# Predictions of a model fitted to DFT for known or invented materials

We ran ML-r2SCAN+rVV10 on Sc<sub>3</sub>SbSe<sub>3</sub> in P222<sub>1</sub>, #17 (T = 300 K) and found that its lattice thermal conductivity κ<sub>l</sub> in the absence of isotopic disorder is 4 W/m-K. We ran ML-r2SCAN+U on WMn<sub>7</sub>O<sub>10</sub>F<sub>7</sub> in Amm2, #38 (T = 300 K) and found that its lattice thermal conductivity κ<sub>l</sub> in the absence of isotopic disorder is 6 W/m-K. When Ta2Ir2InSb in I-42d (temperature: 300) is calculated with ML-DFT (r2SCAN), the mean κ<sub>lat</sub> at 300 K with no phonon–isotope scattering (r2SCAN phonon BTE) is 17 W/m-K. When NiTi4(PO4)6 in R-3 (at 300 K) is calculated with ML-r2SCAN+U, the lattice thermal conductivity κ<sub>l</sub> in the absence of isotopic disorder is 2.5 W/m-K.